Estimated by a model fitted to DFT

| Crystal | Case | Method | Binding energy of the neutral pair [eV] |
|---|---|---|---|
| α-GaN | first-neighbour pair formed by substitutional Fe on the Ga site and substitutional Ti on the Ga site | estimated HSE06 | 0.82 |